| formula | space group | method | hole effective mass along the c axis [m0] |
|---|---|---|---|
| La3Y9In4S24 | Immm, #71 | ML-r2SCAN+rVV10 | 2.7 |
| Ba2CrO4Br | Pbcm, #57 | ML-r2SCAN+U | 21 |
| TlSnErI6 | P312, #149 | ML-r2SCAN+U+rVV10 | 1.4 |
| CAsSeBr | R-3m | ML-r2SCAN+rVV10 | 5 |
| Ni2CrO5 | C2/m, #12 | ML-r2SCAN meta-GGA | 2.7 |
| SrNiTeO6 | P312, #149 | ML-r2SCAN+U | 8 |
| RbP | P212121 | ML-r2SCAN+rVV10 | 2.9 |
| LaAl3N4 | R-3m, #166 | ML-r2SCAN meta-GGA | 3 |